hexagonal La (0001)/NaI (100) junction, coincidence cell 3 by ML-r2SCAN+rVV10 (remark: this method failed a lab check) → work of separation 0.46 J/m²
LiMgPt2 (Fm-3m, cubic), (1 1 0) face by ML-r2SCAN meta-GGA → surface energy 1.51 J/m²
Ca6Pd5In (Immm, orthorhombic), (1 1 4) face by ML-r2SCAN meta-GGA → surface energy 0.75 J/m²
NaCuGa2Te3 (C2/m, monoclinic), temperature: 300 by ML-r2SCAN+rVV10 → mean lattice thermal conductivity with one isotope of each element at 300 K by the Boltzmann equation in r2SCAN 1.07 W/(m K)
InAsSe (Pnma, orthorhombic), (0 0 1) face by ML-RPBE → adsorption energy of C by RPBE 4.51 eV
R-3c Al2O3(01-12) on P21/m HfSe3(001) by ML-r2SCAN+rVV10 with HSE06 band edges → valence offset (film less substrate) -2.06 eV
W25Mo3GeAs (P4mm) by ML-HSE06 hybrid DFT → predicted band gap 0.00 eV
LuCd3FeNi8 (C2/m, monoclinic) by ML-r2SCAN meta-GGA → formation energy -0.10 eV per atom